Properties predicted by machine learning (not first-principles results).

With ML-r²SCAN+rVV10, we obtain for indium (101)/platinum ditelluride monolayer a unrelaxed work of separation of 0.6 J/m².
Calculations on thallium (0001)/bismuth telluride monolayer with ML-r²SCAN+rVV10 yield a unrelaxed work of separation of 0.5 J/m².